Rough figures, taken from calculations and perturbed at random.

Note on a complex of a vacant oxygen site and carbon incorporated on the oxygen sublattice (Va_O–C_O) in monoclinic hafnium dioxide (P2_1/c, No. 14): E_bind for neutral pair from neutral constituents (positive means attraction) with approximate DFT-HSE06 is about 3.89 eV.
We consider a complex of fluorine in an interstitial position and boron incorporated on the silicon sublattice (F_i–B_Si) in 4H-carborundum (remark: B_Si–F_i can rearrange into a lower defect), for which the approximate DFT-HSE06 E_bind for neutral pair from neutral constituents (positive means attraction) is 3.34 eV.
Modelling a complex of a vacant aluminum site and germanium incorporated on the aluminum sublattice (Va_Al–Ge_Al) in sapphire (aluminium oxide) (remark: Ge_Al–v_Al can rearrange into a lower defect; v_Al can rearrange into a lower defect) with approximate DFT-HSE06, one finds that the E_bind for neutral pair from neutral constituents (positive means attraction) is 5.94 eV.
In the case of a vacancy of O next to a vacancy of O in rutile TiO2 (P42/mnm) (remark: sensitive to the host's soft mode), the E_bind for neutral pair from neutral constituents (positive means attraction) from approximate DFT-HSE06 is about -0.1 eV.
The entry for a complex of a vacant arsenic site and carbon incorporated on the arsenic sublattice (Va_As–C_As) in cubic gallium monoarsenide (remark: v_As can rearrange into a lower defect) records the approximate DFT-HSE06 E_bind for neutral pair from neutral constituents (positive means attraction) as about 1.4 eV.
The approximate DFT-HSE06 data give the E_bind for neutral pair from neutral constituents (positive means attraction) for a vacancy of La next to interstitial H in hexagonal La2O3 (P-3m1) (remark: the host may rearrange around v_La–H_i(0); the host may rearrange around v_La(0)) as 4.75 eV.
Result for a complex of a vacant tellurium site and phosphorus incorporated on the tellurium sublattice (Va_Te–P_Te) in cubic cadmium(II) telluride, approximate DFT-HSE06 level, E_bind for neutral pair from neutral constituents (positive means attraction): 1.55 eV.
[approximate DFT-HSE06] The E_bind for neutral pair from neutral constituents (positive means attraction) for Ga on Si's site next to interstitial H in 4H-SiC (P63mc) is 2.93 eV.
In the approximate DFT-HSE06 description of a complex of silicon incorporated on the zirconium sublattice and scandium incorporated on the zirconium sublattice (Si_Zr–Sc_Zr) in monoclinic zirconium oxide (P2_1/c, No. 14), the E_bind for neutral pair from neutral constituents (positive means attraction) is 0.18 eV.
The predicted E_bind for neutral pair from neutral constituents (positive means attraction) for Mg on B's site next to O on N's site in h-BN (P63/mmc), using approximate DFT-HSE06, is about 6.06 eV.
With the approximate DFT-HSE06 functional, the E_bind for neutral pair from neutral constituents (positive means attraction) for Mo on In's site next to Zn on In's site in bixbyite In2O3 (Ia-3) works out to 2.2 eV.
Checked the approximate DFT-HSE06 E_bind for neutral pair from neutral constituents (positive means attraction) for Al on Sc's site next to Al on Sc's site in cubic Sc2O3 (Ia-3) and got about -0.14 eV.
